## amorphous Y53Mg41Ta6 oxide
ML-r2SCAN with HSE06's shift results
remark: a learned potential made the glass; this method failed a lab check
predicted Tauc gap: 5.10 eV

## a-Si0.93La0.07O0.52N0.96
ML-r2SCAN with HSE06's shift results
remark: a learned potential made the glass; this method failed a lab check
predicted Tauc gap: 4.81 eV

## amorphous ZrO2/Ta2O5-doped HfO2 (7.4 mol% ZrO2 and 5.3 mol% Ta2O5)
ML-r2SCAN with HSE06's shift results
remark: a learned potential made the glass; this method failed a lab check
predicted Tauc gap: 5.10 eV

## a-Bi2O3-Y2O3-TiO2 (14.8 mol% TiO2 and 13.9 mol% Y2O3, balance Bi2O3)
ML-r2SCAN with HSE06's shift results
remark: a learned potential made the glass; this method failed a lab check
predicted Tauc gap: 3.14 eV

## amorphous Y77Al23 oxide
ML-r2SCAN with HSE06's shift results
remark: a learned potential made the glass; this method failed a lab check
predicted Tauc gap: 5.40 eV

## amorphous Sb17Ge15Si68
ML-r2SCAN with HSE06's shift results
remark: a learned potential made the glass; this method failed a lab check
predicted Tauc gap: 0.90 eV

## a-SiO2-Sc2O3-La2O3 (molar ratio 81.7:14.8:3.6)
ML-r2SCAN with HSE06's shift results
remark: a learned potential made the glass; this method failed a lab check
predicted Tauc gap: 6.30 eV

## a-La2O3-Al2O3 (27 mol% Al2O3, balance La2O3)
ML-r2SCAN with HSE06's shift results
remark: a learned potential made the glass; this method failed a lab check
predicted Tauc gap: 5.23 eV

## a-Zr0.68B0.32O0.88N0.64
ML-r2SCAN with HSE06's shift results
remark: a learned potential made the glass; this method failed a lab check
predicted Tauc gap: 3.39 eV

## a-TiO2-Nb2O5 (molar ratio 66.7:33.3)
ML-r2SCAN with HSE06's shift results
remark: a learned potential made the glass; this method failed a lab check
predicted Tauc gap: 4.07 eV

## a-Ge46Te36Se18
ML-r2SCAN with HSE06's shift results
remark: a learned potential made the glass; this method failed a lab check
predicted Tauc gap: 0.48 eV

## a-Ge48Te28S24
ML-r2SCAN with HSE06's shift results
remark: a learned potential made the glass; this method failed a lab check
predicted Tauc gap: 0.55 eV

## amorphous Si53Ta26B16Zr5 oxynitride with 50% N
ML-r2SCAN with HSE06's shift results
remark: a learned potential made the glass; this method failed a lab check
predicted Tauc gap: 3.55 eV

## amorphous Cu56Hf44 oxide
ML-r2SCAN with HSE06's shift results
remark: a learned potential made the glass; this method failed a lab check
predicted Tauc gap: 3.89 eV

## a-La0.81Mg0.19O1.15N0.17
ML-r2SCAN with HSE06's shift results
remark: a learned potential made the glass; this method failed a lab check
predicted Tauc gap: 3.21 eV

## a-HfO2-ZnO-TiO2 (molar ratio 55:37:8)
ML-r2SCAN with HSE06's shift results
remark: a learned potential made the glass; this method failed a lab check
predicted Tauc gap: 4.38 eV

## amorphous Sn54Al29Ge17 oxide
ML-r2SCAN with HSE06's shift results
remark: a learned potential made the glass; this method failed a lab check
predicted Tauc gap: 2.88 eV

## a-La2O3-Nb2O5-ZrO2-HfO2 (molar ratio 40.8:19.2:25.6:14.4)
ML-r2SCAN with HSE06's shift results
remark: a learned potential made the glass; this method failed a lab check
predicted Tauc gap: 4.71 eV

## a-SiO2-SrO-BaO (molar ratio 64:29:7)
ML-r2SCAN with HSE06's shift results
remark: a learned potential made the glass; this method failed a lab check
predicted Tauc gap: 6.20 eV

## a-La2O3-Sc2O3-MgO (molar ratio 52.3:31.2:16.5)
ML-r2SCAN with HSE06's shift results
remark: a learned potential made the glass; this method failed a lab check
predicted Tauc gap: 5.15 eV

## a-Se38Nb26Ge20As16
ML-r2SCAN with HSE06's shift results
remark: a learned potential made the glass; this method failed a lab check
predicted Tauc gap: 1.60 eV

## amorphous Si43Ge10Se47
ML-r2SCAN with HSE06's shift results
remark: a learned potential made the glass; this method failed a lab check
predicted Tauc gap: 1.65 eV

## a-La2O3-HfO2 (molar ratio 34.2:65.8)
ML-r2SCAN with HSE06's shift results
remark: a learned potential made the glass; this method failed a lab check
predicted Tauc gap: 5.40 eV

## amorphous Ti47Hf36W11Si6 oxide
ML-r2SCAN with HSE06's shift results
remark: a learned potential made the glass; this method failed a lab check
predicted Tauc gap: 4.10 eV

## a-Ge51Te49
ML-r2SCAN with HSE06's shift results
remark: a learned potential made the glass; this method failed a lab check
predicted Tauc gap: 0.34 eV

## a-Ge50Sb42S8
ML-r2SCAN with HSE06's shift results
remark: a learned potential made the glass; this method failed a lab check
predicted Tauc gap: 0.27 eV

## amorphous Si13Sb13Te59Se15
ML-r2SCAN with HSE06's shift results
remark: a learned potential made the glass; this method failed a lab check
predicted Tauc gap: 0.85 eV

## a-SiO2-Ta2O5-BaO (molar ratio 80:17.6:2.4)
ML-r2SCAN with HSE06's shift results
remark: a learned potential made the glass; this method failed a lab check
predicted Tauc gap: 5.29 eV

## amorphous B40Zr23P19Si18 oxide
ML-r2SCAN with HSE06's shift results
remark: a learned potential made the glass; this method failed a lab check
predicted Tauc gap: 5.92 eV

## amorphous Si59Cu33Zn8 oxynitride with 50% N
ML-r2SCAN with HSE06's shift results
remark: a learned potential made the glass; this method failed a lab check
predicted Tauc gap: 3.75 eV

## a-Se55Ge32Si13
ML-r2SCAN with HSE06's shift results
remark: a learned potential made the glass; this method failed a lab check
predicted Tauc gap: 1.28 eV

## amorphous Ta57Nb22Fe12La9 oxide
ML-r2SCAN with HSE06's shift results
remark: a learned potential made the glass; this method failed a lab check
predicted Tauc gap: 4.35 eV